Approximate values from a learned model for known or invented materials

Crystal; Functional; Remark; Hole barrier from the first layer into the second [eV]
MgS–AlxGa1−xP (x = 0.25) heterointerface, pseudomorphic on Si0.75Ge0.25(001); ML-HSE06+SOC; this method failed a lab check; -2.0
InxGa1−xP (x = 0.125)–In0.3125Al0.5625Ga0.125P heterointerface, pseudomorphic on GaAs(110); ML-HSE06+SOC; this method failed a lab check; 0.4
AlxGa1−xAs (x = 0.625)–Al0.1875Ga0.8125As0.9375Sb0.0625 heterointerface, pseudomorphic on GaAs(110); ML-HSE06+SOC; this method failed a lab check; -0.4
AlxGa1−xN (x = 0.75)–In0.375Al0.5Ga0.125N heterointerface, pseudomorphic on ZnO(0001); ML-HSE06+SOC; this method failed a lab check; -0.4
InxGa1−xP (x = 0.8125)–InxGa1−xAs (x = 0.625) heterointerface, pseudomorphic on InP(110); ML-HSE06+SOC; this method failed a lab check; -0.4
In0.5625Ga0.4375As0.8125Sb0.1875/MgS0.375Se0.625 on GaAs(001); ML-HSE06+SOC; this method failed a lab check; 2.4
InxGa1−xAs (x = 0.5)–AlAs1−xSbx (x = 0.25) heterointerface, pseudomorphic on Al0.75Ga0.25P(001); ML-HSE06+SOC; this method failed a lab check; 0.2
In0.5Ga0.5P/InAs0.4375P0.5625 on InP(110); ML-HSE06+SOC; this method failed a lab check; -0.2
In0.1875Ga0.8125As0.625Sb0.375/Al0.4375Ga0.5625Sb on In0.375Ga0.625As(001); ML-HSE06+SOC; this method failed a lab check; -0.3
CdTe–CdxMg1−xTe (x = 0.4375) heterointerface, pseudomorphic on Zn0.125Cd0.875Te(001); ML-HSE06+SOC; this method failed a lab check; 0.4
AlAs1−xSbx (x = 0.8125)–GaAs heterointerface, pseudomorphic on GaSb(001); ML-HSE06+SOC; this method failed a lab check; -0.3
InAs1−xPx (x = 0.25)–AlAs1−xPx (x = 0.1875) heterointerface, pseudomorphic on Ge(110); ML-HSE06+SOC; this method failed a lab check; 0.9
InAs1−xSbx (x = 0.1875)–AlxGa1−xSb (x = 0.9375) heterointerface, pseudomorphic on GaSb(001); ML-HSE06+SOC; this method failed a lab check; 0.0
In0.0625Al0.75Ga0.1875N–AlxGa1−xN (x = 0.0625) heterointerface, pseudomorphic on Al0.1875Ga0.8125N(0001); ML-HSE06+SOC; this method failed a lab check; -0.4
GaAs–InAs heterointerface, pseudomorphic on GaAs(110); ML-HSE06+SOC; this method failed a lab check; -0.4
Hg0.5625Zn0.4375S/InP on GaAs(001); ML-HSE06+SOC; this method failed a lab check; -0.6